Calculated results with some random noise added

Formula  System  Theory  Barrier to long-range migration in three dimensions [eV]
corundum aluminum oxide  Au_{i} diffusion, q=+1  approximate hybrid DFT (HSE06)  1.34